A fitted model's guesses for possibly hypothetical materials:

Crystal & Symmetry & Functional & Result \\
\hline
Y2CoGeO6 & P21/c & ML-HSE06 & optical permittivity ε_opt 4.1 \\
monoclinic KNaCd3O4 & No. 8 & ML-r2SCAN & optical dielectric constant calculated with r2SCAN 4.4 \\
triclinic NiW2O6 & No. 1 & ML-PBEsol+U & optical permittivity ε_opt 9 \\
cubic MgSc2O4 & No. 227 & ML-r2SCAN & optical permittivity ε_opt 3.7 \\
orthorhombic ScAgBi2TeS7 & No. 19 & ML-r2SCAN & optical permittivity ε_opt 10 \\
orthorhombic Ba4TeSe3 & No. 47 & ML-r2SCAN & optical permittivity ε_opt 4.9 \\
tetragonal Dy2Zn2SiO7 & No. 95 & ML-HSE06 & optical permittivity ε_opt 3.4 \\
monoclinic Mg2HgS3 & No. 9 & ML-r2SCAN and r2SCAN+rVV10 & optical permittivity ε_opt 4.9 \\
tetragonal Ti2Cr4Pb2SeO15 & No. 121 & ML-r2SCAN & optical dielectric constant calculated with r2SCAN 7.0 \\
triclinic CuZn2(PO4)2 & No. 2 & ML-HSE06 & optical permittivity ε_opt 3.0 \\
orthorhombic La2Y3H10Br3Cl2 & No. 36 & ML-r2SCAN and r2SCAN+rVV10 & optical permittivity ε_opt 5.0 \\
rhombohedral V3MnO6 & No. 146 & ML-HSE06 & optical permittivity ε_opt 6.6 \\